Hf6Co6SiSb3As3P (space group I-42d) was studied in ML-r²SCAN, where its electronic part of the relative permittivity at the r²SCAN level equals 17.1.
rhombohedral Rb$_2$LiScCl$_6$ (space group R-3m) was studied in ML-r²SCAN+rVV10, where its average electron effective mass equals 5.2 m_0.
Ti3CrO8 (space group P63mc) (at 300 K) was studied in ML-r²SCAN, where its lattice thermal conductivity without isotope scattering equals 5.3 W/m-K.
P63/mmc CrSb(10-11) on P-4m2 InGaAs2(001) [zincblende (100)] was studied in ML-r²SCAN+rVV10 (remark: this method failed a lab check), where its W$_{sep}$ equals 1.74 J/m².
89SiO$_2$·11BaO glass was studied in ML-r²SCAN+rVV10 (remark: a learned potential made the glass), where its mass per unit volume equals 2.67 g/cm³.
A neutral S vacancy defect ($\mathrm{Vac_{S}}$) in tetragonal Ga$_2$SeS$_2$ (space group I4$_1$md) (S-rich) was studied in ML-r²SCAN, where its E$_f$ equals 2.54 eV.
Within ML-r²SCAN+rVV10, Al$_{0.53}$Ta$_{0.35}$B$_{0.12}$O$_{0.74}$N$_{0.74}$ glass (remark: a learned potential made the glass) is found to have a mass per unit volume of 5.82 g/cm³.
Within ML-r²SCAN, VCo2Ga on InP(110) is found to have an interfacial energy γ of 1.26 J/m².
Within ML-HSE, rhombohedral Tl$_2$Mg(CO$_3$)$_2$ (space group R3) is found to have a predicted bandgap of 4.54 eV.
rhombohedral SrHgS$_2$ (space group R-3m) was studied in ML-r²SCAN+rVV10, where its m$_h$ equals 1.26 m_0.
Within ML-r²SCAN+rVV10, Ge$_{19}$As$_{30}$Sb$_{16}$Te$_{35}$ glass (remark: a learned potential made the glass) is found to have a Young's modulus of elasticity of 26.4 GPa.
the junction between SrSnO$_3$ and NaTaO$_3$ on Ba$_{0.5}$Ca$_{0.5}$TiO$_3$(001) was studied in an ML model of a dielectric-dependent hybrid with spin–orbit coupling (remark: this method failed a lab check), where its hole barrier from SrSnO$_3$ into NaTaO$_3$ equals -0.38 eV.
Within ML-r²SCAN+rVV10, Bi$_{65}$As$_{19}$Sb$_{16}$ glass (remark: a learned potential made the glass) is found to have a Young's modulus of elasticity of 29.2 GPa.
Within ML-r²SCAN, orthorhombic Ca$_3$K (space group Cmcm) is found to have a bare plasma frequency ω$_{pl}$ of 3.23 eV.
Within ML-r²SCAN with HSE06 band edges, N on O's site in Cu3(AsO4)2 (space group P21/c) (remark: further charges may be stable) is found to have a (+/0) thermodynamic transition level above the valence band edge of 0.84 eV.
InS (space group I4/mcm) was studied in ML-HSE, where its electronic part of the relative permittivity (ε$_{el}$) equals 8.4.